Every entry in this file is a machine-learned estimate of what the listed functional would return, not a calculated or measured result. Some random noise has been added.

In ML-estimated HSE06, the binding energy of the complex (> 0 is attractive) for neutral pair from neutral constituents associated with a defect pair of Nb replacing Si and an interstitial Ag atom (Nb_Si–Agᵢ) in zinc-blende SiGe (#216, ordered arrangement of the alloy atoms) is 2.5 eV.
Here the total complex binding energy (summed formation energies of the neutral constituents minus that of the neutral cluster) for a complex of one vacancy and one Sn and three Ge on adjoining lattice sites in diamond cubic Si (#227) is given by ML-estimated HSE06 as 2.7 eV.
For the Be2Se2V complex in Si, the ML-estimated HSE06 total binding energy (energy released on assembling the neutral cluster from isolated neutral defects) is 8.9 eV.
Going by ML-estimated HSE06, the binding energy Eb (positive means attraction) for neutral pair from neutral constituents for La on Si's site next to Zr on Si's site in zinc-blende SiGe (F-43m, an ordered alloy) should be 1.84 eV.
ML-estimated HSE06 | Br on Ge's site next to Sb on Si's site in zinc-blende SiGe (F-43m, an ordered alloy) | E_b for neutral defects (energy released on pairing) | 1.71 eV
